Surrogate-model predictions

- θ-Al2O3, N_i defect with a single Si atom replacing Al as its nearest neighbour: ML-estimated HSE06 pair binding energy at total charge +2 -0.58 eV
- wurtzite AlN (space group P63mc), Ba on Al's site next to interstitial N: estimated HSE06 association energy for Ba_Al(-1) + N_i(0) → Ba_Al–N_i(-1) 0.67 eV
- monoclinic HfO2, Te_O substitutional defect paired with one Sr atom in place of a host Hf atom at nearest-neighbour distance: ML-predicted HSE06 binding energy for Sr_Hf(-2) + Te_O(+4) → Sr_Hf–Te_O(+2) 3.08 eV
- baddeleyite (ZrO2), Ba on the Zr site paired with Ca at a Zr site: ML-estimated HSE06 neutral binding energy 1.46 eV